Estimates, from a fitted model

For each compound: ML-estimated room-temperature thermal conductivity [W/(m K)]; ML-estimated modulus of rigidity [GPa]; ML-estimated indentation hardness [gigapascals]; ML-estimated tensile modulus [GPa]; ML-estimated formation enthalpy [eV/atom]
AgMnP [Pnma], 1.99 41.0 2.5 100 -0.21
Ag2Zn2O3, 3.22 24.3 3.6 66 -1.01
Cs₀.₂₅K₀.₇₅Br, 1.69 7.2 0.10 18 -2.04
Na₃Ga₃P₄, 3.81 23.7 3.8 60 -0.55
ErYO₃, 4.20 75 8 190 -3.93
In2Ga3Cl15, 1.11 5.9 0.9 15 -1.38
KC₆OF₅, 1.59 6.0 1.9 15 -1.10
Li₀.₁₅Ag₀.₄₅Sn₂As₂, 4.78 22.0 2.3 57 -0.13
MnAs₂ [P2₁/c], 4.12 58 5.1 140 -0.27
SrGa₄Se₇, 0.70 20.5 3.7 55 -1.04
Nd₀.₀₁Yb₀.₉₉AsO₄, 5.3 58 7.6 160 -2.60
Cu0.44Mg0.44Ag0.1InTe2, 1.54 15.7 1.7 41 -0.47
NaGa₂AgSe₄, 0.87 12.9 1.9 35 -0.75
Zr₃P₄Pd₄, 4.08 67 6.4 180 -1.06
P₂WO₆, 7.2 29.5 8 74 -2.16
Cs3HoPb6Br3Cl15, 0.286 8.3 0.49 21 -1.60